{"formula": "MgSe0.125Te0.875/Zn0.3125Mg0.6875Te on ZnS0.3125Te0.6875(001)", "xc": "ML-HSE06+SOC", "remark": "this method failed a lab check", "conduction band offset (second layer relative to the first layer) [eV]": 0.03}
{"formula": "Ru", "sg": "P6/mmm", "case": "Zn in dilute solid solution", "xc": "ML-r²SCAN", "heat of solution with respect to the pure elemental solute [eV]": 0.43}
{"formula": "melt-quenched amorphous 38SrO·36MgO·26SiO2", "xc": "an ML model of a learned potential", "ρ [g/cm3]": 3.57}
{"formula": "Tl8K8Pb15ScBr48", "sg": "P-1", "xc": "ML-r2SCAN+rVV10", "ΔH_f [eV atom⁻¹]": -1.23}
{"formula": "Tl3TaO2", "sg": "P-6m2", "xc": "ML-r2SCAN+rVV10", "predicted bandgap energy [eV]": 0.00}
{"formula": "Ac2HPO2", "sg": "Imm2", "case": "neutral oxygen monovacancy, oxygen-rich environment", "xc": "ML-r²SCAN", "formation enthalpy [eV]": 6.34}
{"formula": "NdNbO4", "sg": "C2/c", "case": "(11-1) surface, from the bulk band edges", "xc": "ML-r²SCAN", "remark": "4f levels left out", "ionisation energy [eV]": 5.56}
{"formula": "LaPr3Pd6Pt8", "sg": "P21/m", "xc": "ML-r²SCAN", "bare plasma frequency ω_pl [eV]": 3.03}
{"formula": "CsLa4LuMg5Te13", "sg": "C2/c", "case": "tellurium monovacancy, in the growth environment that most promotes this defect", "xc": "ML-r2SCAN+rVV10 with HSE06 band edges", "remark": "further charges may be stable", "formation energy (E_F = E_g/2) [eV]": 1.28}
{"formula": "(02-21) Hf2MgGa3 surface", "sg": "R-3m", "xc": "ML-r²SCAN", "surface energy [J/m^2]": 1.47}
{"formula": "Ac2C15", "sg": "R-3m", "xc": "ML-r²SCAN", "ΔH_f [eV atom⁻¹]": -0.08}
{"formula": "Al0.5625Ga0.4375As0.8125P0.1875/Al0.4375Ga0.5625As0.8125P0.1875 interface on GaAs0.75Sb0.25(001)", "xc": "ML-HSE06+SOC", "remark": "this method failed a lab check", "conduction band offset (second layer relative to the first layer) [eV]": 0.05}